Surrogate-model predictions

{"compound": "zinc-blende ZnTe", "system": "diffusing S interstitials carrying total charge -2", "method": "ML-predicted r2SCAN", "migration barrier [eV]": 1.2}
{"compound": "GaN", "system": "substitutional As on the N sublattice diffusing with a N vacancy in charge state -1, wurtzite", "method": "ML-predicted r2SCAN", "migration barrier [eV]": 4.23}
{"compound": "zinc-blende CdTe", "system": "W interstitial in charge state 0", "method": "ML-estimated r2SCAN", "migration enthalpy [eV]": 0.87}
{"compound": "zinc-blende GaP", "system": "-4 state of Ba on Ga moving with a neighbouring V_Ga", "method": "estimated r2SCAN", "migration barrier [eV]": 2.43}
{"compound": "InP", "space_group": "F-43m", "system": "Ge migration by the interstitial mechanism, zinc-blende, charge 0", "method": "ML-estimated r2SCAN", "migration barrier [eV]": 0.81}
{"compound": "zinc-blende GaAs", "system": "Ga-site Cd with an adjacent Ga vacancy in charge state -4", "method": "ML-predicted r2SCAN", "rate-limiting migration barrier [eV]": 1.91}
{"compound": "monoclinic HfO2", "system": "interstitial C, q = +2", "method": "estimated r2SCAN", "rate-limiting migration barrier [eV]": 1.36}
{"compound": "ZnS", "space_group": "F-43m", "system": "migration of interstitial Si, zinc-blende, charge -2", "method": "ML-estimated r2SCAN", "kinetic barrier to long-range diffusion [eV]": 0.94}
{"compound": "Si", "space_group": "Fd-3m", "system": "interstitial N diffusion, diamond-cubic, charge 0", "method": "ML-estimated r2SCAN", "rate-limiting migration barrier [eV]": 1.14}
{"compound": "hafnon, HfSiO4", "system": "Co_int, q = +2", "method": "ML-r2SCAN", "migration barrier [eV]": 0.51}
{"compound": "bulk 2H-WS2", "system": "+1 state of P(i)", "method": "estimated r2SCAN", "diffusion barrier [eV]": 0.89}
{"compound": "ZrO2", "space_group": "P42/nmc", "system": "Co atom at an interstitial site in charge state +3, tetragonal", "method": "ML-r2SCAN", "diffusion barrier [eV]": 2.42}
{"compound": "CaF2", "space_group": "Fm-3m", "system": "vanadium migration by the interstitial mechanism, fluorite-type, charge +1", "method": "ML-HSE06", "migration barrier [eV]": 1.67}
{"compound": "WSe2", "system": "Pt_int in the +1 charge state, bulk 2H", "method": "ML-estimated HSE06", "diffusion barrier [eV]": 1.06}
{"compound": "rutile GeO2", "system": "In on the Ge site paired with a Ge vacancy [-5]", "method": "ML-estimated r2SCAN", "migration barrier [eV]": 2.51}
{"compound": "SiC", "space_group": "F-43m", "system": "vacancy-mediated lithium diffusion, 3C, on C's site, paired with a vacancy of C, charge +1", "method": "surrogate r2SCAN", "energy barrier for diffusion (excluding formation) [eV]": 4.79}